Estimates, from a fitted model

Columns: ML-estimated bulk modulus [GPa]; ML-estimated formation energy [eV/at.]; ML-estimated Debye temperature θ_D [K]; ML-estimated hardness [GPa]
PN: 59 -0.02 528 10.7
P63/mmc Ta2SnC: 205 -0.45 299 4.34
Zn2.99Y0.01Sb1.5Bi0.5: 53 -0.10 187 1.38
TaC0.837Se0.093: 283 -0.72 471 17.8
LuRuC2: 206 -0.37 424 11.0
GePtNi2: 211 -0.37 342 3.23
K0.9Cs0.1ZnF3: 76 -2.87 420 2.12
GdNi2RhRu3: 183 -0.16 338 4.34
PrAsSe: 79 -1.64 278 3.14
VRhP: 206 -0.80 458 7.9
Li2CrSiO5: 105 -2.64 664 8.1
Ca(ClO3)2: 24.6 -0.84 292 1.55
Lu2Ag2TeS3: 62 -1.33 205 2.08
K0.88H1.12MgSi2O6: 60 -2.78 549 6.2
FeI3: 12.8 -0.30 120 0.91
K2V4Zn4O15: 46.0 -2.25 340 4.48
Fe2(SeO4)3: 47.1 -1.01 367 4.86
Cu0.89Ge0.11: 134 -0.03 330 5.0
BaTi(SiSe3)3: 29.2 -0.95 199 2.76
Li2Tb2Y4Si5: 72 -0.75 379 5.0
Ho3GaC: 89 -0.63 329 5.7
MgAl0.2Ti0.8: 65 -0.08 419 1.62
ZnCd2O4: 129 -1.24 316 4.58
Ni2Mo3C: 312 -0.13 493 11.5
Cs0.98K0.02SrF3 (Pm-3m, No. 221): 42.2 -3.69 270 0.98
Ti3Si0.37Ge0.63C2: 175 -0.90 729 3.23
Ta3RhSe6: 87 -0.87 218 4.11
Zn2SiS4: 60 -0.97 340 3.88
Nd3Hf6N11: 182 -1.84 441 16.9
SrOs3S7: 85 -0.74 261 5.2
Cu11Sn4S15: 74 -0.43 291 2.36
Co2Ti2O7: 203 -2.39 615 11.7